Neural-network predictions.

With ML-r2SCAN+U+rVV10, we obtain for Y3FeBr12 [C222] (at 300 K) an isotopically pure lattice thermal conductivity of 0.58 W/(m K).
With ML-r2SCAN+rVV10 with HSE06 band edges, we obtain for the cubic Rb2O(111)/rhombohedral CaSnF6(01-12) heterojunction a valence offset (film less substrate) of 6.63 eV.
With ML-r2SCAN+rVV10 with HSE06 band edges, we obtain for the 1T-TaS2/PtS2 monolayer junction (remark: this method failed a lab check) an electron barrier of 0.96 eV.
Calculations on Mo on V's site in AlVO4 [I-4] with ML-hybrid DFT (HSE06) (remark: further charges may be stable) yield a transition level above valence band (+1/0) of 3.78 eV.
With ML-r2SCAN+D3, we obtain for amorphous Sb11Se89 (remark: a learned potential made the glass) a formation energy of 0.05 eV/atom.
Calculations on LaCr4C4 [I4/m] with ML-DFT (r2SCAN) yield a formation energy of -0.12 eV per atom.
With ML-hybrid DFT (HSE06), we obtain for Sc_i in SrSc2Hf4S12 [C2/m] (remark: further charges may be stable) a transition level above valence band (+1/0) of 2.26 eV.
With ML-DFT (r2SCAN), we obtain for a (100)-oriented surface of RuSi2 [I4/mcm] a work function of 4.66 eV.
With ML-DFT (r2SCAN), we obtain for the a-ZrO2/BiY interface, with 2 interfacial O atoms per nm² (remark: a learned potential made the glass; this method failed a lab check) an effective work function of 3.67 eV.
With ML-r2SCAN with HSE06's shift, we obtain for a-(HfO2)0.824(Nb2O5)0.112(Y2O3)0.065 (remark: a learned potential made the glass; this method failed a lab check) an estimated Tauc gap of 4.44 eV.
Calculations on ScTi5Ru6 [Immm] with ML-DFT (r2SCAN) yield a plasma frequency of 4.66 eV.
With ML-DFT (r2SCAN), we obtain for the (110) surface of NbN [Fm-3m] a surface energy of 1.79 J/m².
Calculations on Hf9In2Ni6Ag4 [I4mm] with ML-DFT (r2SCAN) yield a shear modulus of 52 GPa.
Calculations on K2TiGe3O9 [P63/m] with ML-DFT (r2SCAN) yield a hole mass of 4.0 m_e.
With ML-DFT (r2SCAN), we obtain for Lu7ScTa8O32 [Pc] an electronic permittivity of 4.51.
With ML-r2SCAN+rVV10, we obtain for a (110)-oriented surface of Hf2Zn [I4/mmm] a work function of 4.36 eV.
Calculations on nickel chlorate [Pa-3] with ML-r2SCAN+U (remark: without LO-TO splitting) yield a highest zone-center phonon of 1099 cm⁻¹.
Calculations on Mg5Zn3WSi3O17 [P-1] with ML-r2SCAN0 yield an electronic permittivity of 2.99.
Calculations on a (110)-oriented surface of tin ditelluride [Ibam] with ML-r2SCAN+rVV10 yield an ionization energy of 5.44 eV.
With ML-DFT (r2SCAN), we obtain for Na5Sc2GeP5 [P21/c] an estimated band gap of 1.03 eV.
Calculations on K2PrSbS4 [P2/c] with ML-DFT (r2SCAN) yield an electronic permittivity by r2SCAN of 5.97.
With ML-DFT (r2SCAN), we obtain for a-(SiO2)0.601(Bi2O3)0.273(Al2O3)0.126 (remark: a learned potential made the glass) an estimated gap with tail states of 3.16 eV.
With ML-DFT (r2SCAN), we obtain for Na4Sr3YAg8B8Pt24 [P2/m] an estimated band gap of 0.00 eV.
With ML-DFT (r2SCAN), we obtain for Y3Zn17Ag2Hg [P4] a plasma frequency of 4.56 eV.